Please note that all values here are machine-learned estimates of the indicated method's results, not actual calculations or measurements. Some random noise has been added.

This section concerns the Au(001)-on-polar orthorhombic hafnia-structured ZrO2(210) interface carrying carbon at 1/2 monolayer coverage (remark: this method failed a lab check: a work of adhesion's change between two substrates), whose work of separation (relaxed, with the impurity staying on whichever surface gives the lower energy) in ML-predicted r2SCAN+rVV10 is 0.7 J/m².
Evaluating the interstitial trapping energy for a single titanium interstitial added to the vacancy-centred Be4V cluster in diamond-cubic Ge (Fd-3m) (remark: all defects neutral) with ML-predicted DFT-HSE06 gives 2.26 eV.
In this work, the interfacial work of separation for the interface between Mo(110) and Pd-terminated PdCoO2(0001) containing magnesium at 7.3 atoms per nm² (remark: not checked against measurements) at the ML-predicted DFT-r2SCAN level is 2.3 J/m².
The ML-predicted DFT-HSE06 prediction for the binding energy (positive if they attract) (between neutral defects) of Ag on Si's site next to interstitial Ta in ZrSiO4 (I41/amd) is 10.04 eV.
With ML-predicted DFT-r2SCAN, the relaxed adhesion energy (work per area to split the interface, minimized over which surface keeps the impurity) for the TiN(001)-on-zinc blende-structured SiC(110) interface carrying a sheet density of 8.4e14 hydrogen atoms per cm² (remark: not checked against measurements) is 0.49 J/m².
The ML-predicted DFT-r2SCAN prediction for the interface segregation energy of a single hafnium interstitial at the interface of SiGe(110) with an overlayer of Er2Pt (remark: an idealized interface) is about -2.6 eV.
The ML-predicted DFT-r2SCAN prediction for the bulk-to-interface segregation energy of a single ruthenium interstitial at the junction of Al2Si2O7 and Ge(001) (remark: an idealized interface; a learned potential made the glass) is -0.97 eV.
Density functional theory with ML-predicted DFT-HSE06 puts the binding energy for neutral pair from neutral constituents (energy released on pairing) for a defect pair of an interstitial Au atom and Zn at the Ge position in zinc-blende Si0.5Ge0.5 (long-range-ordered alloy) at 1.5 eV.
The value we adopt for the ML-predicted DFT-HSE06 E_bind for neutral pair from neutral constituents (positive means attraction) of the sodium–bromine complex (Naᵢ–Br_Ge) in diamond-cubic Ge (Fd3̄m) is 1.3 eV.
With the ML-predicted DFT-HSE06 functional, the pair binding energy for neutral defects (positive if bound) for Au on Si's site next to W on Si's site in HfSiO4 (I41/amd) works out to about 2.09 eV.
ML-predicted DFT-HSE06 puts the binding energy (positive if they attract) (between neutral defects) for the Nb_i–Ni_i pair in Ga1 Sb1 at 0.57 eV.
If ML-predicted DFT-HSE06 is used for the Zn3V cluster in diamond-cubic Ge (Fd-3m) after capturing one lithium atom in an interstitial position, the resulting interstitial trapping energy (energy before capture minus energy after, neutral charge states throughout) is 1.41 eV.
The entry for arsenic substituting for Si located at the Si(110)/CuS2 boundary (remark: an idealized interface) records the ML-predicted DFT-r2SCAN bulk-to-interface transfer energy (dopant energy at the best interface site minus that in the semiconductor) as -1.0 eV.
As for bismuth at a site normally held by Ge at the boundary between Ge(001) and a film of La (remark: an idealized interface), the interface segregation energy (lowest-energy interface site minus semiconductor bulk site) with ML-predicted DFT-r2SCAN comes out at -2.0 eV.
In the case of a substitutional chlorine impurity at the arsenic site complexed with a substitutional nitrogen impurity at the arsenic site in cubic AsB (F-43m, #216), the pair binding energy for neutral defects (energy cost of separating the pair) from ML-predicted DFT-HSE06 is 1.3 eV.
At the ML-predicted DFT-HSE06 level, the pair binding energy for neutral defects (energy released on pairing) for the P_O-Ru_Ti associate in anatase (TiO2) is 1.7 eV.
Density functional theory with ML-predicted r2SCAN+rVV10 puts the relaxed work of separation (cost per unit area of detaching the film, with the impurity on the more favourable face) for Al(001) bonded to β-gallia-structured Ga2O3(010) with a sheet density of 8.0e14 oxygen atoms per cm² in between (remark: this method failed a lab check: a work of adhesion's change between two substrates) at 2.4 J/m².
ML-predicted r2SCAN+rVV10 puts the work of separation for the Os(0001)/PtCoO2(01-12) boundary decorated with chlorine at 10.1 atoms per nm² (remark: this method has passed no lab check, and failed one on pairs that react) at about 0.74 J/m².
